Formula; Space group; System; Functional; Remark; Result
tetragonal Zn2AuCa5; I4/mcm; -; ML-PBEsol; -; shear modulus 12.3 GPa
tetragonal CeCrO4F(001); P4/nmm; from the bulk band edges; ML-HSE06; -; ionization potential 7.62 eV
RbCuScSe3; P21/m; -; ML-r²SCAN+rVV10; -; predicted band gap 0.00 eV
glassy IGTO (In:Sn:Ga = 62:26:12); -; -; ML-r²SCAN; a learned potential made the glass; static dielectric constant 15.4